At the ML-r²SCAN level, tetragonal GaScNi2O (space group No. 123) shows a bare plasma frequency ωpl of 3.9 eV. According to ML-r²SCAN, the (10-1) facet of monoclinic H3C6BrN5F3 (space group No. 4) (from the bulk band edges) has an ionization potential (IP) of 6.8 eV. At the ML-r2SCAN+rVV10 with HSE06 band edges level, a nitrogen-on-sulfur substitution in monoclinic Sr6SeS5 (space group No. 12) (remark: further charges may be stable) shows a (0/-) CTL above the VBM of 1.7 eV. At the ML-HSE06 level, a vacancy on the scandium sublattice in monoclinic ScInTe3 (space group No. 9) (remark: further charges may be stable) shows a (0/-) CTL above the VBM of 0.3 eV. At the ML-r2SCAN+rVV10 with HSE06 band edges level, a trigonal Ge2Sb2Te5(0001)/cubic C(111) heterostructure shows a valence band discontinuity ΔEv (positive if higher in the film) of 1.4 eV. At the ML-r²SCAN level, Y2Mg17Cu6Pd3Pt3 (space group Pc) shows a formation energy of -0.4 eV/atom. At the ML-r2SCAN with HSE06 band edges level, a fluorine-on-selenium substitution in monoclinic HfCu2Te2Se (space group No. 12) (optimal growth conditions for forming the defect) (remark: further charges may be stable) shows a midgap formation energy of 2.1 eV. At the ML model of a learned potential level, glassy Si0.43La0.33Y0.24O1.71 shows a density of 4.6 g cm⁻³. At the ML-r²SCAN level, the (11-20) facet of rhombohedral GaCuNiLa (space group No. 160) shows a ΔE_H* (r2SCAN) of -0.8 eV. At the ML-GGA-PBEsol level, monoclinic Sc7O2C5 (space group No. 12) shows a predicted band gap of 0.0 eV. At the ML-r2SCAN+U+rVV10 level, the (10-2) surface of CoSi2O5 (space group C2/m) shows an ionization potential (IP) of 6.5 eV. According to ML-r²SCAN, the (10-10) surface of LiAlTa2O5 (space group P-6c2) (from the bulk band edges) has an ionization potential (IP) of 4.1 eV. According to ML-r2SCAN with HSE06 band edges, a HfH2/diamond(001) stack (remark: this method failed a lab check) has an electron injection barrier of 4.3 eV. At the ML-r2SCAN+rVV10 level, amorphous Fe81Zr16Y3 oxide (remark: a learned potential made the glass) shows a modulus of elasticity of 110 GPa. According to ML-HSE06, monoclinic nickel(II) perrhenate (NiRe2O8) (space group No. 12) has a high-frequency dielectric constant ε∞ of 3.1. According to an ML model of a dielectric-dependent hybrid with spin–orbit coupling, the interface of LaLuO3 with LaScO3, pseudomorphic on PrScO3(001) (remark: this method failed a lab check) has a conduction band discontinuity ΔEc (positive if higher in the second layer) of -0.8 eV.